{"formula": "amorphous SnO2–ZrO2–In2O3 (44.7 mol% SnO2, 37.6 mol% ZrO2, 17.6 mol% In2O3)", "xc": "ML-r²SCAN", "remark": "a learned potential made the glass", "static relative permittivity": 17.3}
{"formula": "W3GeB3", "sg": "Cmcm", "case": "neutral Ge vacancy, Ge-rich", "xc": "ML-r²SCAN", "energy of formation [eV]": -0.38}
{"formula": "amorphous Si45Y31Al24 oxynitride with 31% N", "xc": "ML-r2SCAN+rVV10", "remark": "a learned potential made the glass", "mass density [g/cm^3]": 3.70}
{"formula": "pyrite-type RuSe2(100) on hexagonal BeO(10-10), lattice match 3", "xc": "ML-r2SCAN+rVV10", "remark": "this method failed a lab check", "work of separation W_sep [J/m2]": 0.51}
{"formula": "amorphous Ge14Se86 (at.%)", "xc": "an ML model of a learned potential", "mass density [g/cm^3]": 4.00}
{"formula": "Al3Sc(111) bonded to LiCl(110)", "xc": "ML-r2SCAN+rVV10 with HSE06 band edges", "n-type SBH [eV]": 3.56}
{"formula": "Ru alloyed with K (T = 550 K)", "xc": "ML-r²SCAN", "ΔG_seg (bulk → GB) [eV]": -1.74}
{"formula": "Ba6Zn4W3O19", "sg": "Fm-3m", "case": "O vacancy", "xc": "an ML model of the study of a defect (r2SCAN, against HSE06's band edges)", "remark": "further charges may be stable", "defect formation energy E_f (EF at midgap, most favorable chemical potentials) [eV]": -0.53}
{"formula": "ClCuYI4", "sg": "P222", "xc": "ML-r2SCAN+rVV10", "hole mass [m_e]": 2.31}
{"formula": "orthorhombic CuSbS2(001) contacted by fluorite-type NiSi2(111)", "xc": "ML-r2SCAN+rVV10 with HSE06 band edges", "remark": "this method failed a lab check", "n-type SBH [eV]": 0.54}
{"formula": "Y11Lu7Mo2O30 (100)", "sg": "Pnma", "xc": "ML-r2SCAN+rVV10", "surface energy per unit area [J/m2]": 1.62}
{"formula": "trigonal MgO2H2(0001) on rhombohedral GeSb2Te4(0001)", "xc": "ML-r2SCAN+rVV10", "remark": "this method failed a lab check", "work of separation W_sep [J/m2]": 0.21}
{"formula": "LiBe2", "sg": "I4/mmm", "xc": "ML-r²SCAN", "modulus of rigidity (G) [GPa]": 41.2}
{"formula": "Cu2CdSiTe2S2", "sg": "Fmm2", "case": "In-on-Cd substitution", "xc": "ML-DD-RSH-CAM", "remark": "further charges may be stable", "donor level (0/+) above Ev [eV]": 0.92}
{"formula": "SnGa4S7", "sg": "Pmn21", "xc": "ML-r²SCAN", "modulus of rigidity (G) [GPa]": 17.3}
{"formula": "SrFe2Ge2", "sg": "I4/mmm", "xc": "ML-PBEsol", "electron-phonon resistivity at 300 K [uOhm cm]": 71}
{"formula": "ErH2 deposited on GaN(0001)", "xc": "ML-r²SCAN", "interfacial energy γ [J/m2]": 0.79}
{"formula": "PtTi", "sg": "Pm-3m", "case": "neutral Ti vacancy defect, Ti-rich growth conditions", "xc": "ML-r²SCAN", "energy of formation [eV]": 1.07}
{"formula": "RuSBr2 in bilayer form", "xc": "ML-r2SCAN+rVV10", "remark": "this method failed a lab check", "ideal work of separation [J/m2]": 0.263}
{"formula": "Pr2Sm3Si4", "sg": "P21/c", "xc": "ML-r²SCAN", "modulus of rigidity (G) [GPa]": 41.8}
{"formula": "amorphous Al0.57Si0.37Zr0.06O1.14N0.38", "xc": "ML-r2SCAN+rVV10", "remark": "a learned potential made the glass", "formation energy E_f [eV/atom]": -2.62}
{"formula": "InGa3O6", "sg": "P21/m", "case": "(010) surface", "xc": "ML-r²SCAN", "VBM depth below vacuum [eV]": 6.90}
{"formula": "amorphous In4As6P3Se87 (at.%)", "xc": "ML-r2SCAN+rVV10", "remark": "a learned potential made the glass", "formation energy E_f [eV/atom]": 0.02}
{"formula": "Mn2HgSnTe4", "sg": "I-42m", "case": "(001) surface", "xc": "ML-r²SCAN", "VBM depth below vacuum [eV]": 5.27}
{"formula": "V3Zr2Si4 (100)", "sg": "P21/c", "xc": "ML-r²SCAN", "surface energy per unit area [J/m2]": 2.03}
{"formula": "body-centered tetragonal In(101) on cubic Cu3NbSe4(110)", "xc": "ML-r2SCAN+rVV10", "remark": "this method failed a lab check", "work of separation W_sep [J/m2]": 0.73}
{"formula": "TaRhSe4", "sg": "Pmn21", "xc": "ML-r2SCAN+rVV10", "modulus of rigidity (G) [GPa]": 22.5}
{"formula": "largely disordered Pt3Zr/a-ZrO2 interface, interfacial oxygen 7 nm⁻²", "xc": "ML-r²SCAN", "remark": "a learned potential made the glass", "work of separation with slabs frozen at the interface geometry [J/m2]": 3.93}
{"formula": "Nd2MgP12", "sg": "Pban", "case": "Se-on-P substitution", "xc": "ML-HSE06", "remark": "further charges may be stable; 4f levels left out", "donor level (0/+) above Ev [eV]": 1.04}
{"formula": "Cr2Co3Ir3 (110)", "sg": "Amm2", "xc": "ML-r²SCAN", "surface energy per unit area [J/m2]": 2.57}
{"formula": "Mo5Be6", "sg": "Cmmm", "xc": "ML-r²SCAN", "formation energy [eV/atom]": -0.14}
{"formula": "cubic BaTe(100) contacted by fcc Pt(100)", "xc": "ML-r2SCAN+rVV10 with HSE06 band edges", "remark": "this method failed a lab check", "n-type SBH [eV]": 0.62}